Machine-learning estimates for materials that may not exist (not first-principles results).

PrYTm2S6 (P21/m) | ML-r2SCAN+rVV10 | formation energy -2.43 eV per atom
amorphous Zn86Hf9Sn5 oxide | ML-r2SCAN+rVV10 (remark: a learned potential made the glass) | Young modulus 99 GPa
ordered MgTe₀.₁₂₅S₀.₈₇₅ (No. 216), neutral vacant S site, S-rich conditions | ML-r2SCAN+rVV10 | E_form 4.80 eV
SrMg₂Ag₂Sn₂ (No. 166) | ML-r2SCAN meta-GGA | elastic shear modulus 28.0 GPa
a-ZrO₂/Pt₃W interface | ML-r2SCAN meta-GGA (remark: a learned potential made the glass) | W_sep (unrelaxed) 1.92 J m⁻²
InAs0.0625P0.9375/Hg0.0625Cd0.9375S0.8125Se0.0625Te0.125 on InP(001) | ML-HSE06 + SOC (remark: this method failed a lab check) | valence-band offset (InAs₀.₀₆₂₅P₀.₉₃₇₅ minus Hg₀.₀₆₂₅Cd₀.₉₃₇₅S₀.₈₁₂₅Se₀.₀₆₂₅Te₀.₁₂₅) 0.40 eV
β-Al0.5In0.25Ga1.25O3/β-Al0.75In0.25GaO3 on β-Al0.75In0.5Ga0.75O3(010) | an ML model of a dielectric-dependent hybrid + SOC (remark: this method failed a lab check) | valence-band offset (β-Al₀.₅In₀.₂₅Ga₁.₂₅O₃ minus β-Al₀.₇₅In₀.₂₅GaO₃) 0.08 eV
Mn₃PaO₆ (No. 1) | ML-HSE06 hybrid DFT | estimated bandgap 2.16 eV